According to ML-GW (G0W0@r2SCAN), triclinic Mg9Mn6O4N7F [P1, no. 1] has an estimated band gap of 1.42 eV.

At the ML-HSE06 level, Mn14CoRe5Si7 [P-4m2] shows an estimated band gap of 0.00 eV.